Within an ML model of the study of adsorption in HSE06 (starting from r²SCAN's structures), the (110) surface of MgRh6Al5 (space group Immm) is found to have an adsorption energy of H by HSE06 of -0.7 eV.
the (110) As2Fr2Sn surface (space group Ibam, No. 72) was studied in ML-RPBE, where its adsorption energy of N by RPBE equals 1.6 eV.
Within an ML model of the study of adsorption in HSE06+D4 (starting from r²SCAN's structures), the (001) surface of GeRu2O5 (space group P21) is found to have an adsorption energy of OH by HSE06+D4 of 0.2 eV.
the (001) Ni6PdW surface (space group P4/mmm, No. 123) was studied in ML-r2SCAN meta-GGA, where its adsorption energy of OOH by r2SCAN equals 3.1 eV.
Within ML-RPBE, the (001) AlBaGa26NbSi5Ti8 surface (space group I4mm, No. 107) is found to have an adsorption energy of O by RPBE of -0.2 eV.
Within ML-r2SCAN meta-GGA, the (110) surface of Co2OsGe (space group Fm-3m) is found to have an adsorption energy of F by r2SCAN of -0.5 eV.
Within ML-r2SCAN meta-GGA, the (130) HgOZr3 surface (space group Cmcm, No. 63) is found to have an adsorption energy of H by r2SCAN of -1.2 eV.
Within ML-RPBE, the (101) surface of Pt3Ga (space group I4/mcm) is found to have an adsorption energy of C by RPBE of 2.5 eV.
the (110) Fe8Mo surface (space group I4/mmm, No. 139) was studied in ML-RPBE, where its adsorption energy of O by RPBE equals -0.9 eV.
Within ML-RPBE, the (301) Co5Mn4 surface (space group I4/mmm, No. 139) is found to have an adsorption energy of H by RPBE of -0.6 eV.
Within ML-RPBE, the (02-21) Al3AuSc2 surface (space group R-3m, No. 166) is found to have an adsorption energy of CO by RPBE of -1.5 eV.
the (010) Se4Sr2Zr surface (space group Pbam, No. 55) was studied in an ML model of the study of adsorption in HSE06+D4 (starting from r²SCAN+rVV10's structures), where its adsorption energy of O by HSE06+D4 equals 1.1 eV.
the (0001) CInTi2 MAX phase surface was studied in ML-r2SCAN meta-GGA, where its adsorption energy of C by r2SCAN equals 1.1 eV.
the (10-1) CrNb2O10Ti surface (space group P21, No. 4) was studied in an ML model of the study of adsorption in HSE06+D4 (starting from r²SCAN+rVV10's structures), where its adsorption energy of H by HSE06+D4 equals -1.5 eV.
Within an ML model of the study of adsorption in HSE06 (starting from r²SCAN's structures), the (001) surface of Ni2S3 (space group Pmmn) is found to have an adsorption energy of H by HSE06 of 0.2 eV.
the (10-10) HfN18Si17Ti36 surface (space group P-6m2, No. 187) was studied in ML-r2SCAN meta-GGA, where its adsorption energy of OH by r2SCAN equals -1.8 eV.
Within ML-r2SCAN meta-GGA, the (111) AlPtSn surface (space group F-43m, No. 216) is found to have an adsorption energy of O by r2SCAN of -0.5 eV.
the (201) InIr2Sc3 surface (space group P4/mmm, No. 123) was studied in ML-r2SCAN meta-GGA, where its adsorption energy of O by r2SCAN equals -2.6 eV.
Within ML-r2SCAN meta-GGA, the (001) ordered Nb0.5Ta1.5BC surface (space group Amm2, No. 38) is found to have an adsorption energy of N by r2SCAN of -0.8 eV.
The (001) surface of Sr5Zr5As4N6 (space group P1) was studied in ML-r2SCAN meta-GGA, where its adsorption energy of H by r2SCAN equals 0.0 eV.
The (001) surface of CoRh3Pt (space group Cmcm) was studied in ML-r2SCAN meta-GGA, where its adsorption energy of F by r2SCAN equals -0.1 eV.
the (001) Hf3O8Sr2 surface (space group C2/m, No. 12) was studied in an ML model of the study of adsorption in HSE06 (starting from r²SCAN's structures), where its adsorption energy of F by HSE06 equals 1.5 eV.
Within ML-BEEF-vdW, on RPBE's structures, the (101) HgZr surface (space group P4/mmm, No. 123) is found to have an adsorption energy of HCOO by BEEF-vdW of -3.0 eV.
the (100) Co3Si surface (space group Pm-3n, No. 223) was studied in ML-BEEF-vdW, on RPBE's structures, where its adsorption energy of H by BEEF-vdW equals -0.5 eV.